Crystal	Space group	Theory	Wavelength of the dip in reflectivity [nm]
Hf-Zr-Ir compound HfZr₅Ir₃	P6₃/mcm	ML-r²SCAN	473
La₄MnZn₈Bi₃Au₁₆	R-3m	ML-r²SCAN	488
LaY₄Mg₁₁Cu₃Pt₂₇	Pm	ML-r²SCAN	549
Pd-Pt-Ag compound Pd₁₂Pt₃Ag	P4/mmm	ML-r²SCAN	454
LiGe (lithium germanide)	I4₁/amd	ML-r²SCAN	548
Sc₂NiIr₃Si₄ (scandium nickel iridium silicide)	P-4m2	ML-r²SCAN	464
In3AsSe2	Immm	ML-r²SCAN	692
Ca3Ga2In3	P63/mmc	ML-r²SCAN	537
Ce-Ni-Al compound CeNiAl	P-62m	ML-r²SCAN	519
Y-Mg-Co-Cu compound Y₄MgCoCu₂	R-3m	ML-r²SCAN	489
Ca₅MgP₆ (calcium magnesium phosphide)	Immm	ML-r²SCAN	512
ScPd3Cu2	P6/mmm	ML-r²SCAN	557
Ti₆CuSi₂ (titanium copper silicide)	P-1	ML-r²SCAN	468
Ta2NiRh2	Cmc21	ML-r²SCAN	573
Ta₄Te₆P₃Se₄	Fmmm	ML-r2SCAN+rVV10	522
AuRuTe₄ (gold ruthenium telluride)	P2/m	ML-r2SCAN+rVV10	504
VW₃Cr₂B₄ (vanadium tungsten chromium boride)	Amm2	ML-r²SCAN	454
Hf-Pt-Cu compound HfPt₂Cu₂	Fddd	ML-r²SCAN	505
BaSc₁₂Be₁₃In₁₀Sn₂	Pmm2	ML-r²SCAN	481
AuAs3	Pmm2	ML-r²SCAN	621
Sr-Rh-Sn compound Sr₂RhSn	R3m	ML-r2SCAN+rVV10	553
Hf₂MnAl₃Ge₂Ru	P-62m	ML-r²SCAN	496
SrMgGaSe (strontium magnesium gallium selenide)	P4/nmm	ML-r²SCAN	460
Sc-Pd-Pt-Cu compound Sc₄PdPt₂Cu	R-3m	ML-r²SCAN	434
Sc-Mn-Ni compound ScMn₂Ni₉	P4/mmm	ML-r²SCAN	678
NNiRuPd₂	I-4m2	ML-r²SCAN	435
Hf3NiGe2Te3	R3m	ML-r²SCAN	554
Ca-Rh-In compound Ca₂RhIn₆	P-3m1	ML-r²SCAN	457
In3Pd	P63/mmc	ML-r²SCAN	576
NiPt3Ag2	P-3m1	ML-r²SCAN	470
Al2GaRu3	Pc	ML-r²SCAN	562
Ba₃Zn₅Cu₂Ni₃Au	P-4m2	ML-r²SCAN	510